ML estimates for real and hypothetical materials

ML-r2SCAN+rVV10 with HSE06 band edges gives a platinum (111) coating on beryllium oxide (10−10) (wurtzite structure) an n-SBH of 6.16 eV. ML-r2SCAN+rVV10 with HSE06 band edges gives the MgAg (110)/indium arsenide (100) contact (remark: this method failed a lab check) an n-SBH of -0.27 eV. ML-r2SCAN meta-GGA gives a-Mg0.56Zn0.32Al0.12O1.06 (remark: a learned potential made the glass) a total dielectric constant (electronic + ionic) of 10.3. ML-r2SCAN meta-GGA gives hexagonal Mg3P2 [No. 194] (at 300 K) a lattice thermal conductivity κ_pure of isotopically pure material of 2.97 W m⁻¹ K⁻¹. ML-r2SCAN meta-GGA gives a-Si0.62Sc0.3La0.08O1.81 (remark: a learned potential made the glass) a ΔE_f of -3.20 eV atom⁻¹. ML-HSE06 hybrid DFT gives a-Si0.11As0.09Se0.64S0.16 (remark: a learned potential made the glass) an estimated band gap (tail states excluded) of 2.46 eV. ML-r2SCAN meta-GGA gives the (105) surface of La31Mg2NbGa4Si [P4/nmm] an E_surf of 0.80 J/m2. ML-HSE06 on a learned potential's paths predicts that interstitial Mn (Mn_{i}) diffusion in triclinic Mn2Sb3O5I3 [No. 2] (ion charge: 2, path: the easiest) has an E_m of 1.14 eV.